Estimates for ideal, clean interfaces

[ML-r2SCAN+rVV10] AgInO₂(011̄2) with a CoSi₂(111) overlayer (remark: this method failed a lab check: work of separation): work per unit area to separate the interface into two free surfaces = 1.77 J/m2
[ML-r2SCAN+rVV10] P-3m1 CaCd2P2(10-11) on Pnma SnSe(100): work per unit area to separate the interface into two free surfaces = 0.49 J/m2